Task: estimate the ML-r²SCAN result for amorphous Y42Si32Ta13Al13 oxide (remark: a learned potential made the glass).
Answer: predicted bandgap energy with band tails included 4.25 eV

Q: What does ML-r²SCAN give for Si0.72Mg0.23Ti0.05O1.77 glass (remark: a learned potential made the glass)?
A: The predicted bandgap energy with band tails included is 3.32 eV.

Task: estimate the ML-HSE result for As29Se21Te50 glass (remark: a learned potential made the glass).
Answer: predicted bandgap energy with band tails omitted 1.47 eV

Task: estimate the ML-HSE result for Ga5Ge54Te41 glass (remark: a learned potential made the glass).
Answer: predicted bandgap energy with band tails omitted 1.32 eV

Task: estimate the ML-r²SCAN result for Y0.31Si0.25La0.23Ta0.21O1.835 glass (remark: a learned potential made the glass).
Answer: predicted bandgap energy with band tails included 4.19 eV

Q: What does ML-HSE give for amorphous Mg53Sb24Ta16La7 oxide (remark: a learned potential made the glass)?
A: The predicted bandgap energy with band tails included is 4.58 eV.

Task: estimate the ML-r²SCAN+D3 result for As8Ge3S20Te69 glass (remark: a learned potential made the glass).
Answer: predicted bandgap energy with band tails omitted 1.00 eV

Q: What does ML-r²SCAN give for amorphous Y39Si30Al27Ti4 oxynitride with 16% N (remark: a learned potential made the glass)?
A: The predicted bandgap energy with band tails included is 3.19 eV.

Q: What does ML-r²SCAN give for Si0.78Ta0.12Al0.1OxNy glass (N/(N+O) = 0.35) (remark: a learned potential made the glass)?
A: The predicted bandgap energy with band tails included is 2.55 eV.

Q: What does ML-HSE give for Si0.62Sc0.38O1.81 glass (remark: a learned potential made the glass)?
A: The predicted bandgap energy with band tails included is 5.60 eV.

Q: What does ML-HSE give for As49Ge14S37 glass (remark: a learned potential made the glass)?
A: The predicted bandgap energy with band tails omitted is 2.12 eV.

Task: estimate the ML-HSE result for As13Se76Si11 glass (remark: a learned potential made the glass).
Answer: predicted bandgap energy with band tails omitted 2.38 eV

Task: estimate the ML-HSE result for Ge34S16Se50 glass (remark: a learned potential made the glass).
Answer: predicted bandgap energy with band tails omitted 2.30 eV

Task: estimate the ML-r²SCAN+D3 result for As16Ga24S31Se29 glass (remark: a learned potential made the glass).
Answer: predicted bandgap energy with band tails omitted 1.80 eV

Task: estimate the ML-r²SCAN result for glassy lanthanum silicon tantalum oxide (Si/(La+Si+Ta) = 0.42, Ta/(La+Si+Ta) = 0.15) (remark: a learned potential made the glass).
Answer: predicted bandgap energy with band tails included 4.31 eV

Task: estimate the ML-HSE result for amorphous Si13Te87 (remark: a learned potential made the glass).
Answer: predicted bandgap energy with band tails omitted 1.32 eV

Q: What does ML-HSE give for As67Ga5S28 glass (remark: a learned potential made the glass)?
A: The predicted bandgap energy with band tails omitted is 1.85 eV.

Q: What does ML-r²SCAN+D3 give for As30Ga18S47Se5 glass (remark: a learned potential made the glass)?
A: The predicted bandgap energy with band tails omitted is 1.75 eV.

Q: What does ML-HSE give for amorphous Si89Sr11 oxide (remark: a learned potential made the glass)?
A: The predicted bandgap energy with band tails included is 5.56 eV.

Q: What does ML-r²SCAN+D3 give for amorphous Sb16Si5Se66Te13 (remark: a learned potential made the glass)?
A: The predicted bandgap energy with band tails omitted is 1.17 eV.

Q: What does ML-HSE give for Al0.43Si0.36Mg0.15Ta0.06O1.665 glass (remark: a learned potential made the glass)?
A: The predicted bandgap energy with band tails included is 5.39 eV.

Q: What does ML-HSE give for amorphous Ge14Se86 (remark: a learned potential made the glass)?
A: The predicted bandgap energy with band tails omitted is 2.33 eV.

Task: estimate the ML-HSE result for amorphous Si79Sr13Ta8 oxide (remark: a learned potential made the glass).
Answer: predicted bandgap energy with band tails included 5.27 eV

Task: estimate the ML-HSE result for La0.46Sc0.35Si0.19OxNy glass (N/(N+O) = 0.3) (remark: a learned potential made the glass).
Answer: predicted bandgap energy with band tails included 3.70 eV

Q: What does ML-HSE give for As0.5S0.5 glass (remark: a learned potential made the glass)?
A: The predicted bandgap energy with band tails omitted is 2.45 eV.

Task: estimate the ML-HSE result for As34Ga9Se39Si8Te10 glass (remark: a learned potential made the glass).
Answer: predicted bandgap energy with band tails omitted 1.97 eV

Task: estimate the ML-r²SCAN result for Si0.51Sr0.37Y0.12O1.57 glass (remark: a learned potential made the glass).
Answer: predicted bandgap energy with band tails included 4.39 eV

Q: What does ML-HSE give for amorphous Ga28Si17Ge4Te35Sb16 (remark: a learned potential made the glass)?
A: The predicted bandgap energy with band tails omitted is 1.59 eV.

Q: What does ML-r²SCAN give for Al0.9Sc0.1O1.5 glass (remark: a learned potential made the glass)?
A: The predicted bandgap energy with band tails included is 4.18 eV.

Task: estimate the ML-HSE result for Si0.97Mg0.03O1.97 glass (remark: a learned potential made the glass).
Answer: predicted bandgap energy with band tails included 6.18 eV

Q: What does ML-r²SCAN+D3 give for As36Ga16Te48 glass (remark: a learned potential made the glass)?
A: The predicted bandgap energy with band tails omitted is 1.09 eV.

Q: What does ML-HSE give for amorphous Hg32Si31Al28La9 oxynitride with 28% N (remark: a learned potential made the glass)?
A: The predicted bandgap energy with band tails included is 3.23 eV.